compound & space group & system & method & remark & result \\
\hline
orthorhombic RbCa2Cl5 (rubidium calcium chloride) & Immm & - & ML-r2SCAN+rVV10 & - & mh* 3.3 m_e \\
bilayer CuBiP2Se6 (group 148) & - & - & ML-r2SCAN+rVV10 & this method failed a lab check & separation energy per unit area 0.271 J/m² \\
Mo(110)/CaSnO3(001) stack & - & - & ML-r2SCAN+rVV10 & this method failed a lab check & interface separation energy 3.22 J/m² \\
orthorhombic Ta4Ge (tantalum germanide) & Cmmm & (0 0 1) surface & ML-PBEsol & - & E_vac − EF 4.41 eV \\
monoclinic Li3CeNp2S6 (lithium cerium neptunium sulfide) & C2/m & cerium vacancy (VCe), defect formation energy minimized over growth conditions & ML-r2SCAN with HSE06 band edges & further charges may be stable & midgap formation energy 0.94 eV \\
Pt3Hf on an a-HfO2 substrate, with 4.5 interfacial O atoms per nm² & - & - & ML-r2SCAN & a learned potential made the glass; this method failed a lab check & gate electrode EWF 5.08 eV \\
monoclinic Zn4MgTe5 (zinc magnesium telluride) & Cm & - & ML-r2SCAN+rVV10 & - & effective mass of electrons 0.145 m_e \\
orthorhombic Mg6ScHf5N12 (magnesium scandium hafnium nitride) & F222 & - & ML-r2SCAN & - & intraband plasma frequency 2.26 eV \\
amorphous Si83Mg13Ta4 oxide & - & - & an ML model of a learned potential & - & ρ_mass 2.48 g/cm³ \\
LaY7O12 & C2/c & Ni on Y's site & ML-r2SCAN with HSE06 band edges & further charges may be stable & (-/0) charge transition level above the VBM 1.84 eV \\
largely disordered Tc3Zr on amorphous Al2O3 with 4.5 O/nm² between them & - & - & ML-r2SCAN & a learned potential made the glass; this method failed a lab check & gate electrode EWF 4.37 eV \\
orthorhombic ZrMnSi (zirconium manganese silicide) & Imm2 & - & ML-r2SCAN & - & shear modulus G 94 GPa \\
orthorhombic SmTaB4 (samarium tantalum boride) & Pbam & - & ML-PBEsol & 4f levels left out & estimated band-gap energy 0.00 eV \\
monoclinic Hg2PH & Pm & - & ML-HSE06 & - & estimated band-gap energy 0.20 eV \\
rhombohedral Cs2TlVF6 (cesium thallium vanadium fluoride) & R-3m & - & ML-r2SCAN+U and HSE06 & - & low-frequency dielectric constant 10.7 \\
amorphous Si31Mg27La26Fe16 oxide & - & - & ML-r2SCAN & a learned potential made the glass & E_form -3.09 eV/atom \\
monolayer HfSe2 on Ru(10-11) & - & - & ML-r2SCAN+rVV10 & - & ideal work of separation (unrelaxed) 1.45 J/m² \\
amorphous Ta0.96Ge0.04O2.48 & - & - & ML-r2SCAN+rVV10 & a learned potential made the glass & elastic modulus 92 GPa \\
triclinic Sr4TiN4 (strontium titanium nitride) & P-1 & - & ML-r2SCAN+rVV10 & - & isotope-pure κph at T = 300 K, averaged over directions (BTE, r2SCAN) 2.64 W/(m K) \\
hexagonal Fe-Ni-Bi compound Fe2Ni3Bi & P63/mmc & (10-11) surface & ML-r2SCAN & - & E_vac − EF 4.23 eV \\
amorphous SiO2/HfO2 with an oxide layer of 75% Lu and 25% Mg & - & - & ML-r2SCAN & a learned potential made the glass; this method failed a lab check; the HfO2 is largely crystalline & change in threshold voltage -0.264 V \\
triclinic Dy24AlIn7Te2Se14 & P1 & - & ML-r2SCAN & - & bulk modulus B0 68 GPa \\
trigonal Ni-Ag compound Ni8Ag & P-31m & (0001) surface & ML-r2SCAN & - & E_vac − EF 4.50 eV \\
tetragonal TiSeO4 & I41/a & - & ML-r2SCAN & - & mh* 1.85 m_e \\